A fitted model's guesses for real and hypothetical materials (not simulated directly)

We ran ML-r2SCAN on Ra$_{2}$YCu$_{3}$O$_{6}$ (P4/mmm) and found that its magnetization is 0.002 T. We ran ML-r2SCAN+U on BaAuCu$_{2}$F$_{8}$ (I$\bar{4}$) and found that its magnetization is 0.091 T.